A fitted model's guesses for known or invented materials (not calculations):

According to ML-RPBE, Pd4GeRe(114) surface (Pnma) has a H adsorption energy (RPBE) of -0.51 eV.
According to ML-r²SCAN, Zr3Li2RaTe8 (R3) has a shear modulus of 13.4 GPa.
According to ML-r²SCAN, amorphous Ge0.74Hf0.13Bi0.08Nb0.05O1.985 (remark: a learned potential made the glass) has an ε(0) of 8.5.
At the ML-r2SCAN+rVV10 level, Pca21 HfO2(100) on P-31m Ta2N(11-2-1) (remark: this method failed a lab check) shows a work of interfacial separation of 3.02 J/m^2.
According to ML-r²SCAN, the a-SiO2/a-HfO2 heterostructure with a ternary oxide interlayer of 50 cation% Al and 50 cation% Ta at a cation sheet density of 10.9×10¹⁴ cm⁻² (remark: a learned potential made the glass; this method failed a lab check; the HfO2 is largely crystalline) has a threshold voltage shift of 0.065 V.
At the ML-HSE06 with spin–orbit coupling level, InAs/AlGaSb (93.75% Al) on In0.5Al0.5As0.625Sb0.375(001) (remark: this method failed a lab check) shows a valence band offset Ev(InAs) − Ev(Al0.9375Ga0.0625Sb) of -0.28 eV.
According to ML-r2SCAN+rVV10 with HSE06 band edges, a film of CuZn (110) on KCl (001) (rock salt structure) has a Schottky barrier height for electrons of 3.38 eV.
According to ML-r2SCAN+rVV10, CrRa6S5(0001) surface (P-3m1) has a surface energy per unit area of 0.58 J/m^2.
At the ML-r2SCAN+rVV10 level, In4Mg3Sb2Se12(100) surface (C2) shows a surface energy per unit area of 0.40 J/m^2.
At the ML-r2SCAN+rVV10 level, a hexagonal Mg (0001)/orthorhombic BiInO3 (100) stack (remark: this method failed a lab check) shows a work of interfacial separation of 2.00 J/m^2.
According to ML-r2SCAN+U, CoTaMg2SbO8 (C2/c) has a heat of formation of -2.49 eV per atom.
At the ML-r2SCAN+rVV10 level, a film of Al (111) on Li2O (111) (antifluorite structure) (remark: this method failed a lab check) shows a work of separation (WoS) of 0.43 J/m^2.
At the ML-HSE level, Mg at the Ge position (Mg_{Ge}) in ZnCdGe2P4 (I-4) (remark: further charges may be stable) shows a (1+/0) level relative to the valence band maximum of 0.15 eV.
At the ML-r2SCAN with hybrid band edges level, amorphous Dy0.7Zr0.3O1.65 on 4H-SiC (remark: a learned potential made the glass; this method failed a lab check; 4f levels left out) shows a conduction band offset (Dy0.7Zr0.3O1.65 minus 4H-SiC) of 0.12 eV.
At the ML-r²SCAN level, Ni2In on β-Ga2O3(100) shows an interfacial energy of 0.88 J/m^2.
According to ML-r²SCAN, the CaAg/amorphous Al2O3 interface, with 7 O/nm² at the interface (remark: a learned potential made the glass; this method failed a lab check) has an effective workfunction Φ_eff of 3.68 eV.